Calculated results with some random noise added

We ran approximate r2SCAN meta-GGA on F migration by the vacancy mechanism in GeO2 (P3121) (α-quartz, on O's site, paired with a vacancy of O, charge +1) and found that its 3D migration energy barrier E_m is 3.24 eV.